Surrogate-model predictions

- monoclinic HfO2 [P21/c], B on Hf's site next to interstitial Cr: ML-DFT-HSE06 (remark: shallow levels aren't counted) (1+/0) charge transition level above the VBM 3.25 eV